Estimated by a model fitted to DFT

Cu2O, Au atom at an interstitial site in charge state +1, cuprite by ML-r2SCAN => kinetic barrier to long-range diffusion 0.5 eV
GeO2 (P3121), C on the O site paired with a O vacancy with charge +2, α-quartz by ML-r2SCAN => activation energy for migration 2.85 eV
TiO2 (P42/mnm), interstitial iron diffusion, rutile, charge +1 by ML-estimated r2SCAN => energy barrier for diffusion (excluding formation) 0.92 eV
SiC, Hf interstitial carrying total charge +2, 3C by ML-estimated HSE06 => activation energy for migration 1.94 eV
AlAs, O_i(-2), zinc-blende by ML-estimated r2SCAN => migration enthalpy 2.01 eV
monoclinic ZrO2, interstitially diffusing W in the 0 charge state by ML-predicted r2SCAN => migration barrier 2.77 eV
CdTe (F-43m), hafnium hopping via vacancies, zinc-blende, on Cd's site, paired with a vacancy of Cd, charge 0 by estimated r2SCAN => activation energy for migration 1.35 eV
Si, +2 state of C on interstitial sites, diamond-cubic by ML-HSE06 => migration barrier 0.91 eV